Crystal, Space group, Theory, Remark, Result
Y-Co-Au-Al compound Y₂CoAuAl₄, No. 38, ML-r2SCAN, "probably metallic, and in good metals electrons carry most of the heat", minimum lattice thermal conductivity 0.92 W/(m K)
AgAs (silver arsenide), No. 74, ML-r2SCAN+rVV10, -, interband ε2 (1.25 eV) 9.2
MgAuF₆ (magnesium gold fluoride), No. 2, ML-r2SCAN+rVV10, -, highest longitudinal phonon frequency at gamma 651 cm-1
SrMg₃F₈ (strontium magnesium fluoride), No. 8, ML-r2SCAN, -, largest shear thickness coupling k2 12.6 %
MnCr3Co9Mo6, P63/mmc, ML-r2SCAN, -, log moment slope with log volume 2.10
Na6MnZn3Ni3F21, P21/c, ML-r2SCAN+U and HSE06, -, highest polar longitudinal frequency 599 cm-1
Im-3m W(110) on C2/c Cu6Sn5(001), -, ML-r2SCAN+rVV10, -, shortest distance across 2.56 Å
CrInIrSi (chromium indium iridium silicide), No. 12, ML-r2SCAN, -, magnetisation 0.003 T